Rough figures, taken from calculations and perturbed at random.

The value we adopt for the approximate r²SCAN with HSE06 band edges hole barrier of ScAg4 on Si(111) (remark: this method failed its lab check) is 1.21 eV.
At the approximate r²SCAN+rVV10 with HSE06 band edges level, the hole barrier for monolayer WSSe (S side down) in contact with W(100) (remark: this method failed a lab check: a barrier's change between two contacts, against spectra) is about 1.32 eV.
Approximate r²SCAN with HSE06 band edges predicts the hole barrier for NbCr2 deposited on GaN(000-1) (remark: this method failed its lab check) to be 2.0 eV.
According to approximate r²SCAN with HSE06 band edges, the hole barrier for NbSi2 on Ge(111) equals 0.26 eV.
